NdCo3Ga2 [Cmmm], Co and Nd on each other's sites, charge: 0; ML-DFT-r2SCAN; energy to exchange two nearby atoms 3.03 eV
W2V3Nb [P63/mmc], Nb and V on each other's sites, charge: 0; ML-DFT-r2SCAN; energy to exchange two nearby atoms 0.87 eV
Y3Hf15In11Ir [P2/c], Y and Ir on each other's sites, charge: 0; ML-DFT-r2SCAN; energy to exchange two nearby atoms 2.60 eV
VSi3NiPd4Se14 [P-1], Pd and V on each other's sites, charge: 0; ML-DFT-r2SCAN; energy to exchange two nearby atoms 1.01 eV
BiNiGe$_4$ [P4/mmm], Bi/Ni site exchange, charge: 0; ML-DFT-r2SCAN; energy to exchange two nearby atoms 2.18 eV
ReTe$_2$ [R3m], Te/Re site exchange, charge: 0; ML-r2SCAN+rVV10; energy to exchange two nearby atoms 5.54 eV
Cr$_2$Be$_{17}$ [R-3m], Cr/Be site exchange, charge: 0; ML-DFT-r2SCAN; energy to exchange two nearby atoms 1.34 eV
Zn$_4$Se$_3$Te [R3m], Te/Se site exchange, charge: 0; ML-DFT-r2SCAN; energy to exchange two nearby atoms -0.14 eV